Estimated by a model fitted to DFT

* theta-Al2O3, nearest-neighbor pair of an extra, interstitial Fe atom and a Cr_i interstitial: surrogate HSE06 (remark: shallow levels aren't counted) depth of the +5/+4 level below the CBM 6.27 eV
* monoclinic HfO2, N at an interstitial site paired with one As atom in place of a host O atom at nearest-neighbour distance: surrogate HSE06 (remark: shallow levels aren't counted) CBM-referenced depth of ε(0/-2) 2.37 eV
* wurtzite GaN, complex of iron on the gallium site and an Y_Ga substitution: ML-predicted HSE06 (remark: shallow levels aren't counted) 0/-1 transition level relative to the CBM (downward) 0.5 eV
* c-Si, single Pt atom replacing Si adjacent to the O-on-Si substitution: estimated HSE06 (remark: shallow levels aren't counted) -1/-2 level below the conduction band minimum 0.01 eV
* zinc-blende ZnSe, Ca on Zn's site next to interstitial H: surrogate HSE06 (remark: shallow levels aren't counted) +1/-1 transition level relative to the CBM (downward) 0.67 eV